Note: every value here is a machine-learned estimate of the named method's result; none was calculated or measured. Some random noise has been added.

Within the ML-estimated r2SCAN approximation, the work of separation after relaxation for the interface between Cu(111) and rock salt-type LiF(110) containing C at a dose of 9.9e14 cm^-2 (remark: not checked against measurements) takes the value about 0.0 J/m².
With ML-estimated r2SCAN+rVV10, the interfacial work of separation (both surfaces relaxed, impurity retained by the one that binds it more strongly) for WC-ended ζ-Fe2N-type W2C(110) covered first with 11.3 atoms of O per square nanometre and then with Ti(0001) (remark: this method has passed no lab check, and failed one on pairs that react) is about 4.1 J/m².
The ML-estimated HSE06 number for the capture energy (drop in energy on adding one neutral interstitial to the neutral cluster) of the complex formed when a single Zn interstitial joins the dopant-decorated vacancy Bi3V in silicon is 2.7 eV.
For the interface between Ir(111) and fluorite-type CeO2(111) containing Cl at 0.69 monolayer coverage (remark: not checked against measurements), the impurity-modified work of separation expected from ML-estimated r2SCAN is 0.2 J/m2.
For reference, the ML-estimated HSE06 defect binding energy (pair and separate parts all uncharged, positive means bound) for the 1NN complex of a substitutional Ca atom with Cd occupying one Si site in silicon is about 1.6 eV.
Property: binding energy (cost of moving the two defects far apart, all species neutral); system: S substituting for As and S occupying one As site side by side in BAs; ML-estimated HSE06 value: 0.6 eV.
